{"compound": "FeZn₂B₉Sb₈", "space_group": "P2₁/c, No. 14", "method": "ML-r2SCAN+rVV10", "heat of formation [eV atom⁻¹]": 0.09}
{"compound": "Nb₃Ge₂", "space_group": "P4/mbm, No. 127", "method": "ML-PBEsol + SOC", "electrical resistivity at 300 K [micro-ohm cm]": 60}
{"compound": "PbZrO₃/K₀.₅Ag₀.₅TaO₃ heterojunction, strained to BiInO₃ (001)", "method": "an ML model of a dielectric-dependent hybrid + SOC", "remark": "this method failed a lab check", "VBO (first layer − the second layer) [eV]": 0.57}
{"compound": "Fe3Ti on amorphous Al2O3", "method": "ML-r2SCAN meta-GGA", "remark": "a learned potential made the glass; this method failed a lab check", "effective work function [eV]": 4.04}
{"compound": "Si₂₈B₄C₃₁", "space_group": "P4̄3m, No. 215", "method": "ML-HSE06 hybrid DFT", "estimated band gap E_g [eV]": 2.23}
{"compound": "non-crystalline Te₀.₄Se₀.₃₂Ge₀.₂₈", "method": "ML-r2SCAN+rVV10", "remark": "a learned potential made the glass", "energy of formation ΔE_f [eV atom⁻¹]": -0.05}
{"compound": "Y₄N₃Br(101̄7) surface", "space_group": "R3̄m, No. 166", "method": "ML-r2SCAN meta-GGA", "E_vac − E_F [eV]": 2.54}
{"compound": "NbY₃O₇(011) surface", "space_group": "C222₁, No. 20", "method": "ML-r2SCAN meta-GGA", "specific surface energy [J m-2]": 0.96}
{"compound": "amorphous Al50Nb33Hf17 oxide", "method": "ML-r2SCAN+rVV10", "remark": "a learned potential made the glass", "density [g/cm^3]": 4.96}
{"compound": "non-crystalline Ba₀.₈Ti₀.₁Te₀.₁O₁.₂", "method": "ML-r2SCAN with HSE06's shift", "remark": "a learned potential made the glass; this method failed a lab check", "estimated Tauc gap [eV]": 3.79}
{"compound": "Au in Cu at 550 K", "method": "ML-r2SCAN meta-GGA", "grain boundary segregation free energy [eV]": -0.33}
{"compound": "PdGe₂", "space_group": "Cmce, No. 64", "system": "paired Pd-on-Ge and Ge-on-Pd antisites, charge: 0", "method": "ML-r2SCAN meta-GGA", "close anti-site pair energy [eV]": 1.08}